Surrogate-model predictions

{"formula": "tetragonal YSi₂(001) with a cubic SrPd₂(111) overlayer", "xc": "ML-predicted r2SCAN+rVV10", "work of separation per unit area [J/m²]": 2.37}
{"formula": "Pmmn Cu3Sn(100) on Pm-3m TiIr3(111)", "xc": "ML-predicted r2SCAN+rVV10", "work of separation per unit area [J/m²]": 3.95}
{"formula": "NaCl-type NdN(100) with a WC-type ZrTe(101̄1) overlayer", "xc": "ML-predicted r2SCAN+rVV10", "remark": "this method failed a lab check: work of separation", "work of separation per unit area [J/m²]": 1.64}
{"formula": "tetragonal Rb₂HgO₂(110) with a hexagonal CdSe(101̄0) overlayer", "xc": "ML-predicted r2SCAN+rVV10", "work of separation per unit area [J/m²]": 0.46}
{"formula": "cubic ScAl₃(111) with a cubic YPt₃(100) overlayer", "xc": "ML-predicted r2SCAN+rVV10", "work of separation per unit area [J/m²]": 4.47}
{"formula": "Rh(001)/HfSiO₄(101) interface", "xc": "ML-predicted r2SCAN+rVV10", "remark": "this method failed a lab check: a work of adhesion's change between two substrates", "interface separation energy [J/m²]": 1.82}
{"formula": "P63/mmc TiSe(10-10) on Pm-3m SrHg(111)", "xc": "ML-predicted r2SCAN+rVV10", "work of separation per unit area [J/m²]": 1.15}
{"formula": "tetragonal Pb₂ZrTiO₆(110) [perovskite (100)] with a defect chalcopyrite ZnIn₂Se₄(001) overlayer", "xc": "ML-predicted r2SCAN+rVV10", "work of separation per unit area [J/m²]": 1}
{"formula": "cubic YPt₃(100) with a CrB-type NiB(010) overlayer", "xc": "ML-predicted r2SCAN+rVV10", "work of separation per unit area [J/m²]": 4.54}
{"formula": "Pm-3m TbHg(111) on Fm-3m Pt(100)", "xc": "ML-predicted r2SCAN+rVV10", "work of separation per unit area [J/m²]": 4.56}
{"formula": "P42/mnm SnO2(110) on Pmn21 AgCd2GaS4(010)", "xc": "ML-predicted r2SCAN+rVV10", "work of separation per unit area [J/m²]": 1.17}
{"formula": "monoclinic Y₂Si₂O₇(110) with a tetragonal VNi₃(101) overlayer", "xc": "ML-predicted r2SCAN+rVV10", "remark": "this method failed a lab check: work of separation", "work of separation per unit area [J/m²]": 1.94}
{"formula": "Fm-3m LiI(100) on Fm-3m SrF2(111)", "xc": "ML-predicted r2SCAN+rVV10", "work of separation per unit area [J/m²]": 0.35}
{"formula": "I41/amd Sn(101) on Pm-3m CuAu3(110)", "xc": "ML-predicted r2SCAN+rVV10", "work of separation per unit area [J/m²]": 2.07}
{"formula": "cubic C(110) with a tetragonal RbN₃(001) overlayer", "xc": "ML-predicted r2SCAN+rVV10", "work of separation per unit area [J/m²]": 1.14}
{"formula": "Fd-3m PrPt2(110) on Pnma Sb2Se3(101)", "xc": "ML-predicted r2SCAN+rVV10", "remark": "this method failed a lab check: work of separation", "work of separation per unit area [J/m²]": 1.62}
{"formula": "Pnma BaCeO3(001) on P42/mnm MgF2(100)", "xc": "ML-predicted r2SCAN+rVV10", "work of separation per unit area [J/m²]": 1.07}
{"formula": "P6/mmm SrAg5(0001) on R-3c CaCO3(0001)", "xc": "ML-predicted r2SCAN+rVV10", "remark": "this method failed a lab check: work of separation", "work of separation per unit area [J/m²]": 0.69}
{"formula": "Fm-3m HfN(100) on Pbcn W2C(010)", "xc": "ML-predicted r2SCAN+rVV10", "work of separation per unit area [J/m²]": 3.54}
{"formula": "Pt(111) on NbSi2(0001) (C40 structure)", "xc": "ML-predicted r2SCAN+rVV10", "remark": "this method has passed no lab check, and failed one on pairs that react", "interface separation energy [J/m²]": 4.39}
{"formula": "R-3m ScAlCO(01-12) on P42/mnm RuIn3(001)", "xc": "ML-predicted r2SCAN+rVV10", "work of separation per unit area [J/m²]": 0.96}
{"formula": "Pnma ZrPtGe(001) on P63/mmc ScTe(10-10)", "xc": "ML-predicted r2SCAN+rVV10", "work of separation per unit area [J/m²]": 1.58}
{"formula": "cubic NaCl(100) with a TaN(101̄0) (P6̄m2) overlayer", "xc": "ML-predicted r2SCAN+rVV10", "remark": "this method failed a lab check: work of separation", "work of separation per unit area [J/m²]": 0.25}
{"formula": "P6/mmm LaCu2(10-11) on I-4 Zr3Te(110)", "xc": "ML-predicted r2SCAN+rVV10", "work of separation per unit area [J/m²]": 2.8}
{"formula": "cubic SiGe(110) with a cubic Li₂Te(111) overlayer", "xc": "ML-predicted r2SCAN+rVV10", "work of separation per unit area [J/m²]": 0.47}
{"formula": "C2/m NbTe2(20-1) on I41/amd ScPO4(110)", "xc": "ML-predicted r2SCAN+rVV10", "remark": "this method failed a lab check: work of separation", "work of separation per unit area [J/m²]": 0.22}
{"formula": "hexagonal K₃P(0001) with a face-centered cubic Pt(110) overlayer", "xc": "ML-predicted r2SCAN+rVV10", "remark": "this method failed a lab check: work of separation", "work of separation per unit area [J/m²]": 1.63}
{"formula": "orthorhombic BaBr₂(001) with an α-BaCu₂Se₂(101) overlayer", "xc": "ML-predicted r2SCAN+rVV10", "work of separation per unit area [J/m²]": 0.57}
{"formula": "body-centered cubic Na(111) with a CrSi2-type TaGe₂(0001) overlayer", "xc": "ML-predicted r2SCAN+rVV10", "work of separation per unit area [J/m²]": 1.11}
{"formula": "cubic Ge(110) with a rhombohedral Ba₃As₂O₈(011̄2) overlayer", "xc": "ML-predicted r2SCAN+rVV10", "work of separation per unit area [J/m²]": 0.76}
{"formula": "cubic CaTe(100) with an orthorhombic Pd₃S(111) overlayer", "xc": "ML-predicted r2SCAN+rVV10", "remark": "this method failed a lab check: work of separation", "work of separation per unit area [J/m²]": 1.44}
{"formula": "orthorhombic BaCeO₃(010) with a hexagonal VP(101̄0) overlayer", "xc": "ML-predicted r2SCAN+rVV10", "remark": "this method failed a lab check: work of separation", "work of separation per unit area [J/m²]": 0.95}